Machine-learning estimates, not calculations

orthorhombic IrSi(101)/hexagonal SrAs(10-10) interface by surrogate r2SCAN+rVV10 (remark: this method failed a lab check: work of separation) -> work of interfacial separation 1.92 J/m^2
I-42d CaGeN2(001) on Pm-3m SrTiO3(100) by surrogate r2SCAN+rVV10 -> work of interfacial separation 2.47 J/m^2
hexagonal Hf(10-10)/trigonal HfTe2(0001) interface by surrogate r2SCAN+rVV10 -> work of interfacial separation 1.53 J/m^2
PbFCl-type BaHBr(001)/cubic BaSe(100) interface by surrogate r2SCAN+rVV10 -> work of interfacial separation 0.54 J/m^2
tetragonal WB(112)/tetragonal BiOCl(001) interface by surrogate r2SCAN+rVV10 (remark: this method failed a lab check: work of separation) -> work of interfacial separation 0.58 J/m^2
tetragonal Ba2SnO4(001)/hexagonal MoSe2(0001) interface by surrogate r2SCAN+rVV10 -> work of interfacial separation 0.41 J/m^2
hexagonal Pd2Si(0001)/tetragonal NbP(001) interface by surrogate r2SCAN+rVV10 -> work of interfacial separation 3.91 J/m^2
hexagonal NiAs(10-11)/fcc Pt(100) interface by surrogate r2SCAN+rVV10 -> work of interfacial separation 3.45 J/m^2